# Estimates from a network trained on simulations for known or invented materials (not simulated directly)

Calculations on crystalline MoZrN2 on amorphous HfSiO4 with 7 O/nm² between them with ML-DFT (r2SCAN) (remark: a learned potential made the glass; this method failed a lab check) yield an effective work function of 5.17 eV.
Calculations on Al₃Mg on a-Al₂O₃, with 2 interfacial O atoms per nm² with ML-DFT (r2SCAN) (remark: a learned potential made the glass; this method failed a lab check) yield an effective work function of 3.43 eV.